Machine-learning estimates, not calculations

ML-estimated r2SCAN+rVV10 predicts that Cu₃Au(111) bonded to Ta₂B(101) (CuAl2 structure) (remark: this method has passed no lab check, and failed one on pairs that react) has a work of separation of 3.98 J/m^2.

ML-estimated r2SCAN+rVV10 gives Ir₃Ge₇(110) deposited on Ir(111) a work of separation of 3.51 J/m^2.

ML-estimated r2SCAN+rVV10 gives Sb(0001) on LaInO3(100) (orthorhombic perovskite structure) (remark: this method failed a lab check: a work of adhesion's change between two substrates) a work of separation of 0.53 J/m^2.

ML-estimated r2SCAN+rVV10 gives SrNbO₃(100) deposited on InSb(110) (remark: this method failed a lab check: work of separation) a work of separation of 1.21 J/m^2.